ML estimates for materials that may not exist:

Calculations on the calcium copper palladium antimonide Ca₂CuPd₃Sb₄ (space group P4̄m2) with ML-r²SCAN yield a lowest bare plasma energy over all polarisations of 3.51 eV.
Calculations on Co6NiZn (space group P-6m2) with ML-r²SCAN yield a lowest bare plasma energy over all polarisations of 5.42 eV.